Estimated by a model fitted to DFT

Sr(111)/PtSi(111) (MnP type) by estimated r2SCAN+rVV10 (remark: this method has passed no lab check, and failed one on pairs that react) => ideal work of separation 2.26 J m-2
Ca(001)/YVO4(100) (zircon type) by estimated r2SCAN+rVV10 (remark: this method failed a lab check: a work of adhesion's change between two substrates) => ideal work of separation 1.52 J m-2
ZrTe(11-20) deposited on KO(111) by estimated r2SCAN+rVV10 (remark: this method failed a lab check: work of separation) => ideal work of separation 0.3 J m-2
R-3m CdCl2(0001) on P-421m BaS3(101) by estimated r2SCAN+rVV10 => ideal work of separation 0.26 J m-2
cubic GeTe(100) deposited on CaS(100) by estimated r2SCAN+rVV10 => ideal work of separation 0.61 J m-2
Ca3AsN(110) deposited on BP(111)B by estimated r2SCAN+rVV10 => ideal work of separation 1.48 J m-2
NiSi2(110) deposited on TiGa3(001) by estimated r2SCAN+rVV10 => ideal work of separation 2.91 J m-2
P6/mmm HfB2(0001) on R-3m NaRhO2(0001) by estimated r2SCAN+rVV10 (remark: this method failed a lab check: work of separation) => ideal work of separation 1.34 J m-2
W5Si3(110) deposited on W2B(211) by estimated r2SCAN+rVV10 => ideal work of separation 5.22 J m-2
TaNi2(112) deposited on MgO(100) by estimated r2SCAN+rVV10 (remark: this method failed a lab check: work of separation) => ideal work of separation 1.26 J m-2
Rb2S3(100) deposited on La2Hf2O7(110) by estimated r2SCAN+rVV10 => ideal work of separation 0.5 J m-2
Fd-3m YIr2(111) on Cmcm InBr(010) by estimated r2SCAN+rVV10 (remark: this method failed a lab check: work of separation) => ideal work of separation 2.14 J m-2
NbB(010) deposited on monoclinic BiVO4(110) by estimated r2SCAN+rVV10 (remark: this method failed a lab check: work of separation) => ideal work of separation 2.44 J m-2
MgAu(110) deposited on NbP(101) by estimated r2SCAN+rVV10 => ideal work of separation 2.08 J m-2
Pd(100) deposited on KHoS2(0001) by estimated r2SCAN+rVV10 (remark: this method failed a lab check: work of separation) => ideal work of separation 0.48 J m-2
ZrPtGe(100) deposited on ZrMo2(100) by estimated r2SCAN+rVV10 => ideal work of separation 4.05 J m-2
β-Co(100) deposited on zinc-blende BN(110) by estimated r2SCAN+rVV10 (remark: this method failed a lab check: work of separation) => ideal work of separation 2.61 J m-2
SrAgP(10-10) deposited on MgO(100) by estimated r2SCAN+rVV10 => ideal work of separation 0.52 J m-2
Ti2AlN(0001) deposited on MgGeO3(110) by estimated r2SCAN+rVV10 (remark: this method failed a lab check: work of separation) => ideal work of separation 3.2 J m-2
cubic ZnS(111)A deposited on BaSe3(100) by estimated r2SCAN+rVV10 => ideal work of separation 0.65 J m-2
Ag2F(01-11) deposited on GdAlO3(100) by estimated r2SCAN+rVV10 (remark: this method failed a lab check: work of separation) => ideal work of separation 1.93 J m-2
InN(11-20) deposited on KMgF3(110) by estimated r2SCAN+rVV10 => ideal work of separation 0.87 J m-2
Mo(100) deposited on Co2FeAl(100) by estimated r2SCAN+rVV10 => ideal work of separation 4.62 J m-2
BaSnO3(100) deposited on KYS2(10-14) by estimated r2SCAN+rVV10 => ideal work of separation 2.09 J m-2